LaCaS (P4/nmm, tetragonal) | ML-r2SCAN+rVV10 | total solar absorptance of an opaque surface 51.0 %
La3Zn2CuAu3 (Cm) | ML-DFT-r2SCAN | total solar absorptance of an opaque surface 36.6 %
TiMn₂ (I4/mmm, tetragonal) | ML-DFT-r2SCAN | total solar absorptance of an opaque surface 43.8 %
Ni₂RhTe₄ (P-1, triclinic) | ML-DFT-r2SCAN | total solar absorptance of an opaque surface 43.8 %
Y4SnPS2 (P2/m) | ML-DFT-r2SCAN | total solar absorptance of an opaque surface 60.6 %
YRh₄Sn (C2/m, monoclinic) | ML-DFT-r2SCAN | total solar absorptance of an opaque surface 36.1 %
Na2Au2Zn (I4/mmm) | ML-DFT-r2SCAN | total solar absorptance of an opaque surface 27.9 %
Sr₂Pt₅Si₂ (Pmmn, orthorhombic) | ML-DFT-r2SCAN | total solar absorptance of an opaque surface 41.4 %